ML-r2SCAN+rVV10 predicts that amorphous Ge22S14Te26Se38 (remark: a learned potential made the glass) has a formation energy per atom of -0.11 eV atom⁻¹. ML-r²SCAN predicts that NbBaTl₂O₅ (No. 71) has an electron effective mass of 0.60 m_e. an ML model of the study of adsorption in HSE06+D4 (starting from r2SCAN's structures) gives Ni₂CaP₂(001) (No. 139) an energy of adsorption of fluorine from D4-corrected HSE06 of -2.26 eV. ML-r2SCAN+U predicts that Fe₂Rb₄Se₅(100) (No. 15) (from the bulk band edges) has a VBM depth below vacuum of 3.93 eV.